Properties predicted by machine learning for materials that may not exist

crystal & space group & system & method & valence band maximum below the vacuum level [eV] \\
\hline
Cs$_{4}$In$_{3}$AlSi$_{2}$P$_{8}$ & C2 & (001) surface plane & ML-r2SCAN+rVV10 & 1.9 \\